Values estimated by a neural network for materials that may not exist:

(211)-oriented NaRa₄Sb₃O₁₂ surface (Im3̄m, no. 229), from the bulk band edges; ML-DFT-HSE06; ionization potential: 5.76 eV
TiTaO₄ (P3₂12, no. 153); ML-r2SCAN+U (remark: without LO-TO splitting); top optical phonon: 811 cm⁻¹
phosphorene monolayer/VN (100) interface; ML-r2SCAN+rVV10 with HSE06 band edges (remark: this method failed a lab check); electron barrier: 0.21 eV
Hf₄PdCu (I422, no. 97); ML-DFT-r2SCAN; predicted band gap: 0.00 eV
amorphous HfSiO₄ with a crystalline Ru₃Al overlayer; ML-DFT-r2SCAN (remark: a learned potential made the glass; this method failed a lab check); effective work function: 4.71 eV
SrAlSi₅O₂N₇ (P1, no. 1), neutral point defect V_N, at the N-rich extreme; ML-DFT-r2SCAN; defect formation energy: 5.17 eV
amorphous Si89Zr11 oxynitride with 72% N; ML-r2SCAN with HSE06's shift (remark: a learned potential made the glass; this method failed a lab check); predicted Tauc gap: 3.66 eV
Zn₂GaTaN₄ (Pbca, no. 61), point defect O_N; an ML model of the study of a defect (r2SCAN, against HSE06's band edges) (remark: further charges may be stable); defect's formation energy in mid-gap, under the growth that favours it: 0.39 eV